Machine-learning estimates, not calculations

Compound, Method, Remark, Ideal work of separation [J/m^2]
P21/c Co2Al9(101)/P-3m1 Ta2C(01-11) interface, ML-r2SCAN+rVV10, -, 3.5
Fm-3m Rh(111) on Pnma TiSi(001), ML-r2SCAN+rVV10, -, 4.4
P6/mmm YGa2(11-20)/Pnma MoGe2(100) interface, ML-r2SCAN+rVV10, -, 2.5
P63/m Nb3S4(11-20) on P4/mmm NbRu(110), ML-r2SCAN+rVV10, -, 2.6
F-43m CdTe(111)B/R-3c Al2O3(0001) interface, ML-r2SCAN+rVV10, -, 0.7
Pm-3m Sc3InN(111)/P-3m1 Li2CeP2(0001) interface, ML-r2SCAN+rVV10, this method failed a lab check: work of separation, 1.4
P-3m1 NiTe2(0001)/Fm-3m LaBi(100) interface, ML-r2SCAN+rVV10, -, 0.9
Pm-3m YbIn(100)/P-3m1 Ho2O2Se(01-11) interface, ML-r2SCAN+rVV10, this method failed a lab check: work of separation, 1.7
P4/mmm TaRu(101)/Pnma LaCrO3(001) interface, ML-r2SCAN+rVV10, this method failed a lab check: work of separation, 3.6
Pm-3m YbPd(110)/Fm-3m Co(100) interface, ML-r2SCAN+rVV10, -, 2.7
C2/m TaSb2(001) on R-3 Y6WO12(10-11), ML-r2SCAN+rVV10, this method failed a lab check: work of separation, 2.3
Pnma SrHfO3(010)/I4/mmm K2MgH4(001) interface, ML-r2SCAN+rVV10, -, 1.5
Pm-3m MgAg(110)/R-3c Al2O3(0001) interface, ML-r2SCAN+rVV10, this method failed a lab check: work of separation, 1.5
P63/mmc C(0001) on P4/mmm Sr2Nb5O9(001), ML-r2SCAN+rVV10, -, 0.9
R-3m Ba3P2O8(0001)/R3m MoS2(0001) interface, ML-r2SCAN+rVV10, -, 0.3
Ni(111)–Li3PO4(010) interface, ML-r2SCAN+rVV10, this method failed a lab check: a work of adhesion's change between two substrates, 0.8
P63/mmc WB2(0001) on Fm-3m YH2(111), ML-r2SCAN+rVV10, -, 2.7
Cmce KO(110)/F-43m AlAs(110) interface, ML-r2SCAN+rVV10, -, 0.9
I-42d ZnGeP2(100)/P4/nmm SmSF(001) interface, ML-r2SCAN+rVV10, -, 0.7
Pnma Ni2Si(101)/P63/mmc Dy(10-10) interface, ML-r2SCAN+rVV10, -, 3.6
I4/mmm VNi3(112)/Pnma MoO3(100) interface, ML-r2SCAN+rVV10, this method failed a lab check: work of separation, 1.9
P-3m1 TiSe2(0001) on Im-3m Ta(111), ML-r2SCAN+rVV10, -, 2.3
P42/mnm CrO2(101)/P4/mmm FePt(001) interface, ML-r2SCAN+rVV10, -, 3.2
I4/mcm Zr2Ni(110)/Pnnm FeAs2(001) interface, ML-r2SCAN+rVV10, this method failed a lab check: work of separation, 4.3